Calculated results with some random noise added

[approximate hybrid DFT (HSE06)] HfO2 in #29, Zr-La pair (Zr_{Hf}–La_{Hf}) (remark: the host may rearrange around La_Hf–Zr_Hf(+1); the host may rearrange around La_Hf–Zr_Hf(+2)): (2+/1+) level relative to the valence band maximum = 0.64 eV